cubic TiP₂O₇ (Pa3̄, No. 205), (100) face | ML-r2SCAN meta-GGA | ionization energy 9.07 eV
In₁₅Se₁₄ (R3̄, No. 148) | ML-r2SCAN+rVV10 | G-modulus 12.0 GPa
a-SiO₂/a-HfO₂ interface with Al–Ac oxide interlayer (cation ratio 75:25) | ML-r2SCAN meta-GGA (remark: a learned potential made the glass; this method failed a lab check; the HfO2 is largely crystalline) | gate threshold voltage shift -0.141 V
MnSnSbAs (I2₁2₁2₁, No. 24) | ML-r2SCAN+rVV10 (remark: without LO-TO splitting) | top zone-centre optical mode 226 cm⁻¹
Lu₂VO₂ (I4/mmm, No. 139), neutral oxygen vacancy, O-rich | ML-r2SCAN meta-GGA | E_form 6.67 eV
Ba₂CuTa₃O₁₀ (P2₁/c, No. 14) | ML-r2SCAN meta-GGA | predicted energy band gap 1.09 eV
Sr₂YNpO₆ (P1, No. 1) | ML-r2SCAN meta-GGA | hole effective mass m_p* 13.9 m_e
a-Zr₀.₉Lu₀.₁O₁.₉₅ in contact with GaN | ML-r2SCAN with hybrid band edges (remark: a learned potential made the glass; this method failed a lab check) | conduction band offset of Zr₀.₉Lu₀.₁O₁.₉₅ with respect to GaN 1.33 eV
β-Al₀.₅In₀.₂₅Ga₁.₂₅O₃/β-Al₁.₅Ga₀.₅O₃ interface grown on β-Ga₂O₃(2̄01) | an ML model of a dielectric-dependent hybrid + spin-orbit coupling (remark: this method failed a lab check) | valence band offset of β-Al₀.₅In₀.₂₅Ga₁.₂₅O₃ with respect to β-Al₁.₅Ga₀.₅O₃ 0.52 eV
PbGeAs2 (I-42d), (100) surface | ML-r2SCAN+rVV10 | workfunction 4.47 eV
Bi₁₄CrO₂₄ (P1, No. 1) | ML-HSE06 hybrid DFT | formation energy from the elements -1.21 eV/atom
C2/c LuNbO4(010) on Fd-3m Bi2Sn2O7(110) | ML-r2SCAN+rVV10 with HSE06 band edges | valence band offset of LuNbO₄ with respect to Bi₂Sn₂O₇ -0.78 eV
Im3̄m Fe (100) contact on Fd3̄m C (111) | ML-r2SCAN+rVV10 with HSE06 band edges (remark: this method failed a lab check) | n-type Schottky barrier 4.27 eV
Y₄V₃Bi₃Te₅ (Cm, No. 8) | ML-r2SCAN+rVV10 | B_0 57 GPa
NiAs₂/CdSe (0001̄) interface | ML-r2SCAN meta-GGA | interfacial energy 0.97 J m-2
Pt₂V (I4/mmm, No. 139), (213) face | ML-r2SCAN meta-GGA | workfunction 4.75 eV